Estimates from a network trained on simulations for materials that may not exist (not calculations).

ML-r²SCAN+rVV10 gives the Tl (0001)/Bi2Se3 monolayer contact a work of adhesion W_adh for rigid separation of 0.52 J/m². ML-r²SCAN+rVV10 with HSE06 band edges predicts that the R-3m Ge4As2Te7 (0001)/Pnna GeAsSe (001) heterointerface has a valence band lineup (Ge4As2Te7 measured from GeAsSe) of 1.54 eV. ML-DFT-r2SCAN gives orthorhombic PdNa2S2 (Cmc2_1) an electronic contribution to the dielectric constant of 6.12. ML-r²SCAN+rVV10 gives a-Al0.52Te0.37P0.11O1.795 (remark: a learned potential made the glass) a per-atom formation energy of -2.27 eV atom⁻¹.